Surrogate-model predictions (not simulated directly).

P-4m2 AlInAs2(001) [zincblende (100)] on I41/a ZrSiO4(001) was studied in ML-r2SCAN+rVV10 (remark: this method failed a lab check), where its work of separation equals 0.49 J/m².
Within ML-DFT (r2SCAN), amorphous SiO2/HfO2 with an oxide layer of 50% Cs and 50% Sc, at 3.6×10¹⁴ cations/cm² (remark: a learned potential made the glass; this method failed a lab check; the HfO2 is largely crystalline) is found to have a threshold shift of -1.089 V.